Machine-learning estimates, not calculations

Compound & System & Theory & Remark & Transition level ε(2+/1+) measured from the VBM [eV] \\
\hline
2H-Se$_2$W & vacancy–Mn complex ($\mathrm{Va_{Se}}$–$\mathrm{Mn_{i}}$) & ML-hybrid DFT (HSE06) & shallow levels aren't counted & 0.48 \\